Predictions of a model fitted to DFT for real and hypothetical materials

We ran ML-r2SCAN+rVV10, without spin-orbit coupling, over all directions on In$_2$SeS$_5$ [P1, No. 1] and found that its effective mass of electrons is 1.1 m₀.
We ran ML-r2SCAN, over all directions on Ga3Ag6B3Se8S4 [P1] and found that its effective mass of electrons is 0.21 m₀.